Surrogate-model predictions

Bi2MoO6(110)/ZnSe(100) junction | ML-r2SCAN+rVV10 | work of separation 0.55 J/m²
Fm-3m TiC(100) on P42/nmc HfO2(001) | ML-r2SCAN+rVV10 (remark: this method failed a lab check: work of separation) | work of separation 1.89 J/m²
PbS(111)/GaSb(111)B junction | ML-r2SCAN+rVV10 | work of separation 0.88 J/m²
Fm-3m LaSe(100) on P4/mmm TiAlN2(001) [rock salt (100)] | ML-r2SCAN+rVV10 | work of separation 0.96 J/m²